Formula & Symmetry & System & Functional & Remark & Result \\
\hline
interface of InGaAs (In content 43.75%) with Hg$_{0.0625}$Cd$_{0.8125}$Mg$_{0.125}$S$_{0.8125}$Se$_{0.1875}$, (001) orientation, at the in-plane lattice constant of InP & - & - & ML-HSE06 + SOC & this method failed a lab check & electron barrier from the first layer into the second 0.1 eV \\
VTe$_{2}$ contact to 1L-PtS$_{2}$ & - & - & ML-r2SCAN+rVV10 with HSE06 band edges & this method failed a lab check & electron barrier 0.7 eV \\
AlP/In0.3125Al0.3125Ga0.375As0.125P0.875 on GaAs(110) & - & - & ML-HSE06 + SOC & this method failed a lab check & hole barrier from the first layer into the second -0.4 eV \\
Mg$_{3}$V$_{4}$Cr$_{3}$O$_{17}$ & P2$_{1}$/m, #11 & - & ML-r2SCAN+U & - & hole mass 11 m_e \\
Ag$_{2}$Zn$_{3}$Al$_{3}$ & R32, #155 & - & ML-r²SCAN & - & predicted band gap 0.0 eV \\
Sc$_{2}$Cu$_{17}$ & P6$_{3}$/mmc, #194 & (10-10) surface plane & an ML model of the study of adsorption in HSE06 (starting from r2SCAN's structures) & - & adsorption energy of H by HSE06 -0.7 eV \\
TiTeS & P-3m1 & (10-11) surface & ML-r2SCAN+rVV10 & - & surface energy 0.3 J/m2 \\
MnPdZn$_{2}$ & Fm-3m, #225 & (110) surface plane & ML-GGA-PBEsol & - & work function 4.7 eV \\
amorphous Ta47Hf38La15 oxide & - & - & ML-r²SCAN & a learned potential made the glass & static dielectric constant 19 \\
interface of In$_{0.5625}$Al$_{0.4375}$N$_{0.5}$P$_{0.5}$ with In$_{0.625}$Al$_{0.375}$As$_{0.4375}$P$_{0.5625}$, (110) orientation, at the in-plane lattice constant of GaAs & - & - & ML-HSE06 + SOC & this method failed a lab check & electron barrier from the first layer into the second 0.1 eV \\
interface between Ag$_{3}$Sn and InP(100) & - & - & ML-r2SCAN with HSE06 band edges & this method failed a lab check & electron barrier 0.4 eV \\
Pd(110) contact to 1L-PtS$_{2}$ & - & - & ML-r2SCAN+rVV10 with HSE06 band edges & this method failed a lab check & electron barrier 1.2 eV \\
melt-quenched amorphous Nb$_{0.56}$La$_{0.34}$Ba$_{0.1}$O$_{2.01}$ & - & - & ML-r2SCAN with HSE06's shift & a learned potential made the glass; this method failed a lab check & predicted Tauc gap 4.6 eV \\
C12H14Br2N2Zn & C2/c & - & ML-r2SCAN+rVV10 and HSE06 & - & static dielectric constant 4.0 \\
LiThMg2Ga3Pd2 & Cm & - & ML-r²SCAN & - & phonon-limited resistivity at 300 K 27 μΩ cm \\
RbScHBAs2O9 & P-1 & - & ML-r²SCAN & - & hole mass 11 m_e \\
Ni(001) bonded to CaF$_{2}$(111) & - & - & ML-r2SCAN+rVV10 with HSE06 band edges & - & electron barrier 3.7 eV \\
Pr$_{2}$Ti$_{2}$O$_{5}$S$_{2}$ & I4/mmm, #139 & - & ML-r²SCAN & 4f levels left out & predicted band gap 1.2 eV \\
Zr(0001) contact to 1L-MoSe$_{2}$ & - & - & ML-r2SCAN+rVV10 with HSE06 band edges & this method failed a lab check & electron barrier 0.7 eV \\
tetragonal CaCrO$_{4}$(101)/rhombohedral CuInO$_{2}$(01-12) junction & - & - & ML-r2SCAN+rVV10 with HSE06 band edges & - & valence offset (film less substrate) -2.6 eV \\
amorphous Ti64B31W5 & - & - & ML-r²SCAN & a learned potential made the glass & density 5.3 g/cm³ \\
Lu$_{3}$InBi$_{4}$O$_{12}$ & R-3m, #166 & - & ML-r²SCAN & - & hole mass 2.8 m_e \\
CuMnWO$_{6}$ & Fm-3m, #225 & - & ML-r2SCAN+U & - & shear modulus 93 GPa \\
YIn$_{5}$N$_{6}$ & P3m1, #156 & (11-22) surface plane & ML-r2SCAN+rVV10 & - & ionization energy 4.8 eV \\
CaSnN2(010) surface & Pca2_1, #29 & - & ML-r²SCAN & - & ionization energy 3.9 eV \\
melt-quenched amorphous Ga$_{33}$Ge$_{16}$Se$_{51}$ & - & - & ML-r2SCAN+rVV10 & a learned potential made the glass & formation energy -0.4 eV/atom \\
C$_{10}$H$_{9}$ClN$_{2}$O$_{6}$ & P-1, #2 & - & ML-r2SCAN+rVV10 & - & predicted band gap 2.6 eV \\
melt-quenched amorphous Ti$_{0.43}$In$_{0.32}$Zn$_{0.25}$O$_{1.59}$ & - & - & ML-r2SCAN+rVV10 & a learned potential made the glass & formation energy -2.5 eV/atom \\
Ba$_{2}$AlGe$_{4}$O$_{11}$(OH) & C2/m, #12 & - & ML-r2SCAN+U+rVV10 & - & shear modulus 38 GPa \\
ScBa$_{8}$In$_{7}$P$_{8}$S$_{8}$ & P1, #1 & (2-14) surface plane & ML-r²SCAN & - & surface energy 0.6 J/m2 \\
ordered In$_{0.5}$Al$_{0.5}$F$_{2}$ & C2/m, #12 & (100) surface plane, from the bulk band edges & ML-r²SCAN & - & ionization energy 5.3 eV \\
ordered Ca$_{3}$YbAl$_{3.5}$Ga$_{0.5}$Cu & Cmmm, #65 & - & ML-r²SCAN & - & predicted band gap 0.0 eV \\